Q: What does ML-r²SCAN with HSE06 band edges give for the point defect V_F in SnGe2As3F21 (I-42d) (in the growth that favours it most) (remark: further charges may be stable)?
A: The formation energy (EF = Eg/2) is 0.85 eV.

Q: What does ML-r²SCAN give for SrPd6Ge4 (P-6m2)?
A: The G is 41.8 GPa.